Estimates, from a fitted model

# ML-estimated ΔH_f [eV/atom]; ML-estimated Young's modulus E [GPa]
ORu2: -0.31 202
Ba4P2O: -1.63 56
Li2BeCl4: -1.96 27.6
Rb3DyO4: -2.07 45.9
TlRbTe2: -0.62 24.9
LiB3H2N4: -0.92 71
K4Sn24: -0.15 38.6
Lu2Se3: -2.02 74
Yb2Al5Pd2W: -0.61 141
RbNbSi2O7 [P4bm, no. 100]: -2.94 109
DyCd: -0.40 74
Ge3Au: 0.04 76
Y4Fe23Co6: -0.08 151
Ni2CoSn: -0.14 153
NbCu2: -0.03 202
YbGe2: -0.61 95
Zn2Te3: -0.42 49.7
Mo7C3: -0.13 371
KGd2Cl7: -2.56 33.9
Ba3GdTe4Cl: -2.03 44.7
CdNi10Ge5: -0.30 167
CuH6SeO7: -0.96 44.9
Mg2Mn: 0.03 77
Br9Cl12Cr3Cs4Pt2: -1.28 19.7
Cd2S6: -0.39 44.7
Hf0.94Zr0.06P0.91: -1.43 216
Eu3Sb2S4F4: -2.43 66
Ca5Cl6O2: -2.94 54
YAl13: -0.16 106
SiH4Se2O10: -1.27 55
Na3BH6: -0.30 28.7
PbSeBr2Cl4: -0.63 18.2